A fitted model's guesses for materials that may not exist (not calculations)

According to ML-RPBE, the (301) face of In3Al2O7 [I4/mmm] has a C adsorption energy (RPBE) of 3.9 eV. At the ML-r2SCAN level, amorphous Rh57Ta26Sc17 oxide (remark: a learned potential made the glass) shows a static relative permittivity ε_r of 18. According to ML-r2SCAN+rVV10 with HSE06 band edges, an Au (100) [Fm-3m] contact on ZnAs (010) [Pbca], fit 2 (remark: this method failed a lab check) has an n-type Schottky barrier of 0.9 eV. At the ML-r2SCAN+rVV10 level, Pd (001)/N-terminated tungsten carbide-structured TaN (0001) (remark: this method failed a lab check) shows an interfacial cleavage energy of 3.0 J m-2.